Compound	Space group	System	Method	Remark	Result
CaY₄AgAlBi	Fmmm, #69	neutral Ca vacancy, Ca-rich	ML-r2SCAN	-	E_form 1.5 eV
YSc3O6	R-3c	(11-20) surface	ML-r2SCAN	-	E_vac − E_VBM 5.6 eV
Hf (101̄0) [P6₃/mmc]/Ba₃As₂O₈ (0001) [R3̄m] interface, lattice match 2	-	-	ML-r2SCAN+rVV10	this method failed a lab check	separation work 1.3 J/m^2
TiAlAu4	Cmmm	-	ML-r2SCAN	-	Drude plasma energy ħΩ_p 3.6 eV
Bi₂Al₄O₉ (100) [Pbam]/CuGaS₂ (110) [I4̄2d] interface	-	-	ML-r2SCAN+rVV10	this method failed a lab check	separation work 0.6 J/m^2
Ba2HfS4	Pnma	Cl on S's site, in the growth that favours it most	ML-r2SCAN+rVV10 with HSE06 band edges	further charges may be stable	defect formation enthalpy with the Fermi energy at midgap 0.3 eV
SrNd2ZnO5	P3121	-	ML-r2SCAN	-	average lattice thermal conductivity κ_L at 300 K without isotope scattering (Boltzmann transport equation, r2SCAN) 2.0 W m-1 K-1
PtS₂ monolayer/IrTe₂	-	-	ML-r2SCAN+rVV10	-	work of separation without relaxation 0.3 J/m^2